rhombohedral MoS2 (0001)/Ba3V2O8 (0001) interface; ML-r2SCAN+rVV10 (remark: this method failed a lab check); work of separation: 0.30 J m⁻²
melt-quenched amorphous Ge-Se-Te (39 at.% Se and 20 at.% Te, balance Ge); ML-DFT-r2SCAN (remark: a learned potential made the glass); zero-frequency dielectric constant: 17.2